According to ML-r²SCAN, Cr3B6W5 in Cmmm has a shear modulus of 207 GPa. At the ML-r2SCAN+rVV10 level, the (11-2) surface of RuCuSb6 in C2/m shows a work function of 4.64 eV. According to ML-r2SCAN+rVV10 with HSE06 band edges, P-43m Cu3TaTe4(100) on Pcca BiGaO3(100), fit 3 has a valence offset (film less substrate) of 1.62 eV. At the ML-HSE level, the (101) surface of SnGe2Si in I-42d (from the bulk band edges) shows an ionization energy of 4.52 eV.